| compound | space group | system | functional | result |
|---|---|---|---|---|
| cubic K$_6$BiB$_{15}$H$_6$O$_{30}$ | P23, no. 195 | temperature: 300 | ML-r2SCAN | isotropic average of the lattice thermal conductivity tensor at 300 K without isotopic disorder (phonon Boltzmann equation, r2SCAN meta-GGA) 0.67 W/m-K |
| Ba13Cd2Te13 | P21 | - | ML-r2SCAN | high-frequency dielectric constant ε$_∞$ (r2SCAN) 6.18 |
| hexagonal Sm$_3$WO$_6$Cl$_3$ | P6$_3$/m, no. 176 | - | ML-r²SCAN+rVV10 | enthalpy of formation -3.20 eV/atom |
| ZnGeO$_3$(0001) grown on rhombohedral Al$_2$O$_3$(01-12), lattice match 2 | - | - | ML-r²SCAN+rVV10 with HSE06 band edges | band offset VBM(ZnGeO$_3$) − VBM(Al$_2$O$_3$) -0.33 eV |